Approximate values from a learned model for materials that may not exist

With ML-r2SCAN, we obtain for the (100) surface of Sb2O3 [P212121] (from the bulk band edges) a valence band maximum below the vacuum level of 5.5 eV.